Estimated by a model fitted to DFT

{"compound": "α-quartz SiO2", "system": "P on O's site next to interstitial H", "method": "surrogate HSE06", "binding energy (positive if they attract) (P_O(-1) + H_i(-1) → P_O–H_i(-2)) [eV]": -0.42}
{"compound": "wurtzite GaN", "space_group": "P63mc", "system": "F_i-Ga_i pair", "method": "surrogate HSE06", "binding energy when E_F lies at the valence band's top [eV]": 0.8}
{"compound": "rutile SnO2", "system": "Cu on Sn's site next to Te on O's site", "method": "estimated HSE06", "binding energy (positive if they attract) (Cu_Sn(-2) + Te_O(0) → Cu_Sn–Te_O(-2)) [eV]": 1.81}
{"compound": "α-Al2O3", "system": "nearest-neighbour configuration of a single Cl atom replacing O and a single K atom replacing Al", "method": "ML-predicted HSE06", "Fermi-level-dependent binding energy at the valence band's top [eV]": 0.48}
{"compound": "ZrSiO4", "space_group": "I41/amd", "system": "single W atom replacing Zr and the C_O substitutional defect on neighbouring sites", "method": "ML-estimated HSE06", "association energy for C_O(-2) + W_Zr(0) → C_O–W_Zr(-2) [eV]": 0.97}
{"compound": "orthorhombic NiSi", "system": "vacancy-mediated P_Ni (V_Ni partner)", "method": "ML-estimated r2SCAN", "migration enthalpy [eV]": 2.1}
{"compound": "Y3Al5O12", "space_group": "Ia-3d", "system": "Ta_int, q = +1, garnet", "method": "ML-estimated r2SCAN", "diffusion barrier [eV]": 1.33}
{"compound": "C", "system": "+2 state of diffusing Ni interstitials, diamond-cubic", "method": "estimated r2SCAN", "diffusion barrier [eV]": 1.05}
{"compound": "ceria (CeO2)", "space_group": "Fm-3m", "system": "first-neighbour pair formed by substitutional Mn on the Ce site and a vacant Ce site", "method": "ML-HSE06", "complex binding energy with E_F at mid-gap [eV]": 0.65}
{"compound": "hexagonal La2O3", "space_group": "P-3m1", "system": "P substituting for O next to Be on the La sublattice", "method": "ML-estimated HSE06", "stabilization energy of the pair in Be_La(-1) + P_O(+1) → Be_La–P_O(0) [eV]": 1.72}
{"compound": "monoclinic HfO2", "space_group": "P21/c", "system": "As on O's site next to interstitial Li", "method": "ML-predicted HSE06", "pair binding energy (As_O(+1) + Li_i(+1) → As_O–Li_i(+2)) [eV]": 0.16}
{"compound": "ZrN", "space_group": "Fm-3m", "system": "Bi hopping via vacancies, rock-salt, on Zr's site, paired with a vacancy of Zr", "method": "ML-estimated r2SCAN", "migration barrier [eV]": 3.99}